Machine-learning estimates for real and hypothetical materials (not simulated directly)

| Crystal | Symmetry | Case | Functional | Remark | Result |
|---|---|---|---|---|---|
| Ga9Sb8N | P1 | neutral V_N defect, at the N-rich extreme | ML-DFT (r2SCAN) | - | formation energy 1.58 eV |
| Zr3PbO8 | I-42m | - | an ML model of a calculation of effective masses (r2SCAN on HSE06's structure, without spin-orbit coupling) | - | average hole effective mass 2.51 m0 |
| B3 beryllium telluride | - | Te_i defect | ML-hybrid DFT (HSE06) | further charges may be stable | trap level Et − Ev (+1/0) 0.38 eV |
| FeIr in contact with a-HfSiO4 | - | - | ML-DFT (r2SCAN) | a learned potential made the glass | unrelaxed W_sep 1.18 J m⁻² |
| fcc elemental silver | - | dilute solid solution of selenium | ML-DFT (r2SCAN) | - | solution energy referenced to the solute's elemental chemical potential 0.14 eV |
| Ba3Hf3Zn2Ga24 | I4/mcm | - | ML-DFT (r2SCAN) | - | bulk modulus B 69 GPa |
| palladium diphosphide | C2/c | Si_P defect, growth conditions giving the lowest defect formation energy | ML-r2SCAN with HSE06 band edges | further charges may be stable | formation energy for EF in the middle of the band gap 0.76 eV |
| Ni4CuB2 (01-11) surface | P-3m1 | - | ML-DFT (r2SCAN) | - | surface energy 2.19 J m⁻² |
| BaZnSnS4 | Fdd2 | K_Ba defect | ML-r2SCAN+rVV10 with HSE06 band edges | further charges may be stable | trap level Et − Ev (0/-1) 0.63 eV |
| HfTaZn2Cu2 | C2/m | - | ML-r2SCAN+rVV10, from the Fermi surface | - | average Drude plasma frequency 4.14 eV |
| LiMoSiO4 | Pnma | - | ML-r2SCAN+U | - | hole effective mass 6.3 m0 |
| Pb (001)–rock salt-type BaO (001) interface | - | - | ML-r2SCAN+rVV10 | this method failed a lab check | work of separation 0.50 J m⁻² |
| Sr2ZnInN | P3m1 | - | ML-r2SCAN+rVV10 | - | predicted energy gap 0.00 eV |
| La2Ni4P3 | I-4m2 | neutral P vacancy, P-rich | ML-DFT (r2SCAN) | - | formation energy 3.28 eV |
| Zr4Hf2C5 | C2/m | - | ML-DFT (r2SCAN) | - | ρ(300 K) 20.0 μΩ cm |
| Y5Hf10Mn3Rh12 | C2 | - | ML-DFT (r2SCAN) | - | predicted energy gap 0.00 eV |
| monoclinic Ag2ZnSiO4 (010) covered by hexagonal AlN (10-10) | - | - | ML-r2SCAN+rVV10 | this method failed a lab check | work of separation 2.41 J m⁻² |
| tetragonal YPO4 (100) on a monoclinic YTaO4 (010) substrate | - | - | ML-r2SCAN+rVV10 with HSE06 band edges | - | valence-band edge of YPO4 above that of YTaO4 -0.16 eV |
| BL CrCu2Se4 | - | - | ML-r2SCAN+rVV10 | this method failed a lab check | work of separation 0.354 J m⁻² |
| melt-quenched amorphous C23N8Ta69 (2.488 g/cm3) | - | - | ML-r2SCAN+rVV10 | a learned potential made the glass | per-atom formation energy -0.17 eV atom⁻¹ |
| P2N7H12Cl | P-1 | - | ML-r2SCAN+rVV10 | - | hole effective mass 6.0 m0 |
| amorphous Te79Al13Sn8 oxide | - | - | ML-r2SCAN+rVV10 | a learned potential made the glass | elastic modulus 50.6 GPa |
| melt-quenched amorphous In9Sb91 | - | - | ML-DFT (r2SCAN) | a learned potential made the glass | static relative permittivity εr 34.9 |
| Sr5Sn3 | P63/mcm | (10-10) surface | ML-DFT (r2SCAN) | - | E_vac − EF 2.82 eV |
| YMnNi2Ge2 | P-3m1 | - | ML-DFT (r2SCAN) | - | predicted energy gap 0.00 eV |
| monolayer ZrS2 on a Ta2Se electrode | - | - | ML-r2SCAN+rVV10 | - | unrelaxed work of adhesion 0.43 J m⁻² |
| amorphous B84La16 oxide | - | - | ML-r2SCAN with HSE06's shift | a learned potential made the glass; this method failed a lab check | predicted Tauc gap 6.83 eV |
| Ac2Zr2TaSbO12 | P2 | - | ML-PBE0 | without LO-TO splitting | maximum zone-center phonon frequency (no LO-TO splitting) 780 1/cm |
| CrNi8Au2 | C2/m | - | ML-DFT (r2SCAN) | - | ΔHf 0.08 eV atom⁻¹ |
| Lu6TaBi2 (11-22) surface | P-62m | - | ML-DFT (r2SCAN) | - | E_vac − EF 3.31 eV |
| IrRh on amorphous ZrO2 | - | - | ML-DFT (r2SCAN) | a learned potential made the glass | unrelaxed W_sep 1.81 J m⁻² |
| PdH on AlGaSb2(110) | - | - | ML-DFT (r2SCAN) | - | interfacial energy -0.74 J m⁻² |